Nb-Fe-W compound Nb₅Fe₆W [#166], (10-14) surface by ML-r2SCAN meta-GGA → work function 3.90 eV
Zr [#191], isolated Mn impurity by ML-r2SCAN meta-GGA → heat of solution from its element 0.37 eV
Ni in Ir at 600 K by ML-r2SCAN meta-GGA → free energy of segregation to grain boundaries -0.22 eV
Ta2V3Pt [P63/mmc] by ML-r2SCAN meta-GGA → energy of formation -0.40 eV per atom
Ge(110) [Fd-3m] grown on MgBr₂(0001) [P-3m1] by ML-r2SCAN+rVV10 with HSE06 band edges → valence offset (film less substrate) 3.27 eV
amorphous SiO2/HfO2 with an oxide layer of 50% Ca and 50% Nd by ML-r2SCAN meta-GGA (remark: a learned potential made the glass; this method failed a lab check; the HfO2 is largely crystalline) → threshold shift -0.762 V
barium yttrium iron oxide (Ba₄Y₂Fe₈O₁₉) [#14] by ML-r2SCAN+U → hole mass 6.4 m_e
interface of Hg₀.₁₈₇₅Mg₀.₈₁₂₅S₀.₃₁₂₅Se₀.₆₈₇₅ with CdSTe (18.75% Te), strained to CdS₀.₃₁₂₅Se₀.₆₈₇₅ (110) by ML-HSE06 + spin-orbit coupling (remark: this method failed a lab check) → electron barrier from the first layer into the second -0.41 eV